Surrogate-model predictions

- Y2C3(100) covered by RuAl(100): ML-predicted r²SCAN+rVV10 separation work 3.9 J m⁻²
- Pnma TcP3(100) on P-3m1 La2O2Se(01-11): ML-predicted r²SCAN+rVV10 separation work 0.9 J m⁻²
- CuAu(101) in contact with Al-terminated Ta2AlC(0001): ML-predicted r²SCAN+rVV10 (remark: this method has passed no lab check, and failed one on pairs that react) ideal work of separation (W_sep) 3.1 J m⁻²
- cubic La(100) covered by LuMg(111): ML-predicted r²SCAN+rVV10 separation work 1.8 J m⁻²
- Ag(111) covered by Fe2B(101): ML-predicted r²SCAN+rVV10 separation work 2.3 J m⁻²
- InS(010) covered by Sb2Se3(100): ML-predicted r²SCAN+rVV10 separation work 0.4 J m⁻²
- Hf(0001) covered by NiAl(110): ML-predicted r²SCAN+rVV10 separation work 3.9 J m⁻²
- P42/mnm CrO2(101) on P4/mmm CuAu(101): ML-predicted r²SCAN+rVV10 separation work 1.6 J m⁻²
- Fm-3m Rh(110) on Pnnm CrB4(101): ML-predicted r²SCAN+rVV10 separation work 4.2 J m⁻²
- ScGe2(001) covered by Ru(10-11): ML-predicted r²SCAN+rVV10 separation work 4.1 J m⁻²
- LiO(0001) covered by NbIr3(111): ML-predicted r²SCAN+rVV10 (remark: this method failed a lab check: work of separation) separation work 1.1 J m⁻²
- Fe(110) in contact with InTaO4(−111): ML-predicted r²SCAN+rVV10 (remark: this method failed a lab check: a work of adhesion's change between two substrates) ideal work of separation (W_sep) 1.7 J m⁻²
- Al(100) covered by Nb2C(011): ML-predicted r²SCAN+rVV10 separation work 3.1 J m⁻²
- Pbcn Mo2C(101) on P63/mmc InSe(0001): ML-predicted r²SCAN+rVV10 (remark: this method failed a lab check: work of separation) separation work 1.5 J m⁻²
- Pnma LaBO3(101) on I-42d CuBS2(101): ML-predicted r²SCAN+rVV10 separation work 1 J m⁻²
- Fd-3m LuRh2(111) on Immm Sr2PdO3(001): ML-predicted r²SCAN+rVV10 (remark: this method failed a lab check: work of separation) separation work 1.7 J m⁻²
- P6/mmm ThNi2(0001) on Pnma Ru4Si3(001): ML-predicted r²SCAN+rVV10 separation work 4.1 J m⁻²
- Fm-3m ScAs(100) on Cmcm SnSe(010): ML-predicted r²SCAN+rVV10 (remark: this method failed a lab check: work of separation) separation work 0.5 J m⁻²
- YI3(0001) covered by Ti2AlN(0001): ML-predicted r²SCAN+rVV10 (remark: this method failed a lab check: work of separation) separation work 0.7 J m⁻²
- WO3(001) covered by TiSe(10-10): ML-predicted r²SCAN+rVV10 (remark: this method failed a lab check: work of separation) separation work 0.9 J m⁻²
- Rh2P(111) covered by Sb(0001): ML-predicted r²SCAN+rVV10 separation work 1.5 J m⁻²
- Si3Ge(112) [diamond structure (110)] covered by Nb4O5(100): ML-predicted r²SCAN+rVV10 (remark: this method failed a lab check: work of separation) separation work 2.8 J m⁻²
- YF3(010) covered by YCu5(0001): ML-predicted r²SCAN+rVV10 (remark: this method failed a lab check: work of separation) separation work 0.7 J m⁻²
- I-4 ZnGa2S4(100) on I41/a HfGeO4(001): ML-predicted r²SCAN+rVV10 separation work 0.3 J m⁻²
- Cmcm ScGe(010) on Pm-3m YAg(100): ML-predicted r²SCAN+rVV10 separation work 2.2 J m⁻²
- PbBrF(001) covered by hexagonal BN(0001): ML-predicted r²SCAN+rVV10 separation work 0.3 J m⁻²
- YF3(010) covered by ZrTe3(10-1): ML-predicted r²SCAN+rVV10 (remark: this method failed a lab check: work of separation) separation work 0.3 J m⁻²
- P-6m2 WN(0001) on C2/m CuAl(10-1): ML-predicted r²SCAN+rVV10 separation work 4.7 J m⁻²
- LaZn5(10-10) covered by HfTe5(010): ML-predicted r²SCAN+rVV10 separation work 1.3 J m⁻²
- Rh(100) covered by Pd4S(110): ML-predicted r²SCAN+rVV10 separation work 3.7 J m⁻²
- Fd-3m YPt2(111) on Im-3m Nb(100): ML-predicted r²SCAN+rVV10 separation work 4.1 J m⁻²
- TbNiSb(110) covered by perovskite CaSnO3(001): ML-predicted r²SCAN+rVV10 separation work 2 J m⁻²